Estimated by a model fitted to DFT

Calculations on a substitutional silver dopant next to a silicon self-interstitial (Ag_Si–Siᵢ) in diamond cubic silicon with ML-hybrid DFT (HSE06) yield a binding energy Eb ((Ag_Si-Siᵢ)¹⁻ from Ag_Si¹⁻ + Siᵢ⁰, energy released on pairing) of 2.84 eV.
Calculations on F on O's site next to interstitial Cr in α-quartz SiO2 in P3221 with estimated hybrid DFT (HSE06) yield a binding energy Eb ((F_O-Crᵢ)¹⁻ from F_O¹⁻ + Crᵢ⁰, energy released on pairing) of 0.97 eV.
With estimated hybrid DFT (HSE06), we obtain for a lithium substitutional on silicon next to a selenium substitutional on oxygen (LiSi–SeO) in sinoite (disilicon dinitride oxide) (remark: shallow levels aren't counted) a triple donor level (3+/2+) below Ec of 5.81 eV.
With ML-predicted hybrid DFT (HSE06), we obtain for a phosphorus substitutional on aluminum next to a copper interstitial (P_Al–Cuᵢ) in alpha-aluminum oxide a binding energy Eb ((P_Al-Cuᵢ)⁴⁻ from P_Al³⁻ + Cuᵢ¹⁻, energy released on pairing) of 2.75 eV.